Every entry in this file is a machine-learned estimate of what the listed functional would return, not a calculated or measured result. Some random noise has been added.

Within ML-r²SCAN, the segregation energy per dopant atom for carbon at an interstitial site where a-Ta0.7La0.3O2.2 meets Si(001) (remark: an idealized interface; a learned potential made the glass) comes to -1.1 eV.
The dopant segregation energy (best interface site relative to the semiconductor interior, negative if the interface is preferred) obtained with ML-r²SCAN for the Cr_i defect at the junction of V3Pd (relaxed from COD 1523039) and Si(111) (remark: an idealized interface) is -2.83 eV.
Turning to In(N)-Pt(i) in sinoite (disilicon dinitride oxide), the ML-HSE binding energy of the complex (positive if bound) for neutral defects amounts to about 6.3 eV.
ML-HSE association energy for neutral pair from neutral constituents (energy cost of separating the pair) for the H_i–Mn_i pair in diamond-cubic Ge (#227): about 2.2 eV.
Evaluating the pairing energy (neutral pair from neutral constituents, positive = bound) for Pd on Ge's site next to interstitial Cl in diamond-cubic Ge (Fd-3m) with ML-HSE gives 1.1 eV.
As for the (Nᵢ + Taᵢ) complex in o-hafnium oxide (Pca2₁, no. 29), the binding energy of the complex for neutral pair from neutral constituents (positive if bound) with ML-HSE comes out at 5.0 eV.
In ML-HSE, the binding energy E_b (neutral pair from neutral constituents, energy cost of separating the pair) associated with a defect pair of a N interstitial defect and Y at the Si position in zinc-blende Si0.5Ge0.5 (ordered alloy) is 2.03 eV.
Turning to the ScPt (relaxed from COD 1523662)/Si(111) heterointerface hosting interstitial carbon (remark: an idealized interface), the ML-r²SCAN interfacial dopant segregation energy amounts to about -1.2 eV.
The ML-r²SCAN result for the interfacial segregation energy (energy at the preferred interface site, taking the semiconductor interior as zero) of one bismuth atom in place of a host Si atom at the interface of SiGe(001) with an overlayer of ZrSi2 (remark: an idealized interface) is -0.92 eV.
For the interfacial segregation energy of substitutional phosphorus at the interface between Sr5Si3 (relaxed from COD 8101453) and SiGe(001) (remark: an idealized interface), ML-r²SCAN yields -2.25 eV.
In the case of the Ga<sub>In</sub>–Cl<sub>O</sub> center in bixbyite diindium trioxide (Ia-3), the binding energy for neutral defects (positive means attraction) from ML-HSE is 0.8 eV.
Checked the ML-r²SCAN dopant segregation energy (best interface site relative to the semiconductor interior, negative if the interface is preferred) for arsenic occupying one Si site placed at the NbRh3-on-Si(001) interface (remark: an idealized interface) and got -0.87 eV.
According to ML-HSE, the pairing energy (neutral defects, energy released on pairing) for Bi on Ge's site next to W on Si's site in zinc-blende SiGe (F-43m, an ordered alloy) equals 0.8 eV.
